Calculated results with some random noise added

* Rh, Mn_Rh bound to a nearest-neighbour Rh vacancy, fcc: approximate r2SCAN migration energy (in all three dimensions) 2.29 eV
* monoclinic ZrO2, Sn in interstitial configuration carrying total charge 0: approximate r2SCAN diffusion barrier (along [1 0 1]) 2.34 eV
* fluorite-type CoSi2, vacancy-assisted Ta on Co sites (with V_Co): approximate r2SCAN hopping barrier for long-range diffusion (in all three dimensions) 2.7 eV
* BN (P63/mmc), interstitial zinc diffusion, hexagonal, charge +2: approximate r2SCAN migration energy (within the (0 0 1) plane) 0.1 eV
* SiC (P63mc), migration of interstitial tin, 4H, charge +2: approximate r2SCAN long-range migration barrier (within the (0 0 1) plane) 3.56 eV
* Nb, Si on the Nb site paired with a Nb vacancy, bcc: approximate r2SCAN migration barrier (in all three dimensions) 0.73 eV
* YF3, interstitial Ca atoms in the +2 charge state, orthorhombic: approximate r2SCAN hopping barrier for long-range diffusion (along [0 1 0]) 1.15 eV
* Ga2O3 (C2/m), Zr atom at an interstitial site, q = +4, β-phase: approximate r2SCAN (remark: In r2SCAN a form with the displaced host atom further from the guest, or the host further rearranged, lies up to 0.2 eV below the lowest compact form) migration barrier (along [0 1 0]) 1.12 eV